Estimates for ideal, clean interfaces

formula, functional, remark, ideal work of separation [J/m^2]
hexagonal Nb4AlC3(0001)/rhombohedral indium fluoride (01-12), surrogate r2SCAN+rVV10, this method failed a lab check: work of separation, 2.2